Surrogate-model predictions

I4/mcm Ni2B(110) on P-3m1 CaMg2N2(0001); ML-r2SCAN+rVV10 (remark: this method failed a lab check: work of separation); work of separation: 1.96 J/m²
Sn(100) on Bi2O3(−101) (bismite structure); ML-r2SCAN+rVV10 (remark: this method failed a lab check: a work of adhesion's change between two substrates); work of separation: 0.6 J/m²
P213 CoSi(111) on I-42d MgGeAs2(100); ML-r2SCAN+rVV10 (remark: this method failed a lab check: work of separation); work of separation: 2.52 J/m²
Ca3SnO(110) [Pm-3m] deposited on ZnSiN2(010) [Pna21]; ML-r2SCAN+rVV10; work of separation: 1.27 J/m²